Surrogate-model predictions

Compound & Space group & Case & Functional & Remark & Result \\
\hline
zinc-blende InP & F-43m & C on P's site next to interstitial Li & ML-DFT-HSE06 & - & binding energy E$_{b}$ (> 0 is attractive) for neutral defects 1.76 eV \\
SiC & F-43m & Cl migration by the vacancy mechanism, 3C, on Si's site, paired with a vacancy of Si, charge 0 & ML-predicted DFT-r2SCAN & - & migration barrier 4.92 eV \\
bixbyite scandium oxide & Ia$\bar{3}$ & interstitial C diffusion, charge state 0 & surrogate DFT-r2SCAN & - & migration barrier 2.13 eV \\
monoclinic zirconia & P2$_{1}$/c & Ba–Ta complex (Ba$_\text{Zr}$–Ta$_\text{Zr}$) & surrogate DFT-HSE06 & - & binding energy E$_{b}$ (> 0 is attractive) for neutral defects 3.25 eV \\
IGZO (InGaZnO$_{4}$) & P2/m & Ba–Hf complex (Ba$_\text{Zn}$–Hf$_\text{Ga}$), ordered mixed crystal & ML-estimated DFT-HSE06 & - & binding energy E$_{b}$ (> 0 is attractive) for Ba$_\text{Zn}^{+1}$ + Hf$_\text{Ga}^{+1}$ -> (Ba$_\text{Zn}$-Hf$_\text{Ga}$)$^{+2}$ -0.04 eV \\
c-silicon & - & Au–Cu complex (Au$_\text{Si}$–Cu$_\text{i}$) & surrogate DFT-HSE06 & - & binding energy E$_{b}$ (> 0 is attractive) for Au$_\text{Si}^{-1}$ + Cu$_\text{i}^{0}$ -> (Au$_\text{Si}$-Cu$_\text{i}$)$^{-1}$ 1.16 eV \\
alpha-alumina & - & As–C complex (As$_\text{Al}$–C$_\text{Al}$) & ML-DFT-HSE06 & - & binding energy E$_{b}$ (> 0 is attractive) for As$_\text{Al}^{+2}$ + C$_\text{Al}^{+1}$ -> (As$_\text{Al}$-C$_\text{Al}$)$^{+3}$ 0.34 eV \\
monoclinic hafnium oxide & - & C–S complex (C$_\text{Hf}$–S$_\text{O}$) & estimated DFT-HSE06 & shallow levels aren't counted & charge-state transition level (+2/0) referenced to the VBM 2.24 eV \\
wurtzite GaN & P63mc & As on N's site next to Mo on Ga's site & surrogate DFT-HSE06 & shallow levels aren't counted & charge-state transition level (+3/+2) referenced to the VBM 0.76 eV \\
zincblende aluminum arsenide & - & Ge–Zr complex (Ge$_\text{Al}$–Zr$_\text{Al}$) & estimated DFT-HSE06 & - & binding energy E$_{b}$ (> 0 is attractive) for neutral defects 0.49 eV \\
2H-tungsten diselenide & - & Cd–O complex (Cd$_\text{W}$–O$_\text{Se}$) & surrogate DFT-HSE06 & shallow levels aren't counted & acceptor ionization energy (0/-1) 0.4 eV \\
α-quartz silica & P3$_{2}$21 & Al–vacancy complex (Al$_\text{Si}$–V$_\text{Si}$) & ML-estimated DFT-HSE06 & - & binding energy E$_{b}$ (> 0 is attractive) for Al$_\text{Si}^{-1}$ + V$_\text{Si}^{-2}$ -> (Al$_\text{Si}$-V$_\text{Si}$)$^{-3}$ -0.62 eV \\